Machine-learning estimates, not calculations

crystal	case	method	result
wurtzite AlN	Fe occupying one Al site and Zr occupying one Al site side by side	ML-HSE06	binding energy (positive if they attract) (Fe_Al(-1) + Zr_Al(-1) → Fe_Al–Zr_Al(-2)) 0.38 eV
zinc-blende SiGe	B substituting for Ge paired with a N interstitial, an ordered alloy	surrogate HSE06	binding energy (Fermi level at the valence band's top) 1.05 eV